Predictions of a model fitted to DFT (not first-principles results).

Cs4TaV2PN8 (I-42d) | ML-r2SCAN | electronic permittivity by r2SCAN 6.86
LiMgAlTeO6 (R3) | ML-r2SCAN | formation energy -2.24 eV/atom
CsAg2TaS4 (Ama2) | ML-r2SCAN+rVV10 | formation energy -0.90 eV/atom
MgAs2 (P21/c), neutral missing arsenic atom, As-rich chemical potentials | ML-r2SCAN | formation energy 2.01 eV